Estimated by a model fitted to DFT

## Fe2B(101) deposited on YSF(0001)
ML-estimated r2SCAN+rVV10 results
remark: this method failed a lab check: work of separation
work of separation: 0.74 J/m²

## AlB2-type YSi2(11-20) deposited on Mg3Sb2(10-11)
ML-estimated r2SCAN+rVV10 results
remark: this method failed a lab check: work of separation
work of separation: 0.78 J/m²

## Sn(100) deposited on DyCl3(010)
ML-estimated r2SCAN+rVV10 results
remark: this method failed a lab check: work of separation
work of separation: 0.32 J/m²

## KCl(100) deposited on AgScO2(01-12)
ML-estimated r2SCAN+rVV10 results
work of separation: 0.45 J/m²

## Ni(100) deposited on Sb(01-15)
ML-estimated r2SCAN+rVV10 results
work of separation: 2.28 J/m²

## SrNbO3(101) deposited on SrO(100)
ML-estimated r2SCAN+rVV10 results
remark: this method failed a lab check: work of separation
work of separation: 1.44 J/m²

## Ni2In3(01-11) deposited on CuSe2(101)
ML-estimated r2SCAN+rVV10 results
work of separation: 1.28 J/m²

## Hf2S(10-12) deposited on TaRu(101)
ML-estimated r2SCAN+rVV10 results
work of separation: 3.7 J/m²

## I4/mcm Hf2Si(001) on Fm-3m Rh2P(111)
ML-estimated r2SCAN+rVV10 results
work of separation: 4.27 J/m²

## TiAl3(112) deposited on trigonal GeO2(10-10)
ML-estimated r2SCAN+rVV10 results
remark: this method failed a lab check: work of separation
work of separation: 3.08 J/m²

## Cu(110) deposited on Ru(10-10)
ML-estimated r2SCAN+rVV10 results
work of separation: 3.77 J/m²

## BaPd(010) deposited on PbCl2(100)
ML-estimated r2SCAN+rVV10 results
remark: this method failed a lab check: work of separation
work of separation: 0.85 J/m²